Estimates for ideal, clean interfaces

Crystal, Method, Remark, W_sep [J/m²]
Nb(110) on MoN(10−11) (δ-MoN structure), ML-predicted r²SCAN+rVV10, "this method has passed no lab check, and failed one on pairs that react", 4.35
Au(111) on V2C(111) (ζ-Fe2N structure), ML-predicted r²SCAN+rVV10, "this method has passed no lab check, and failed one on pairs that react", 2.91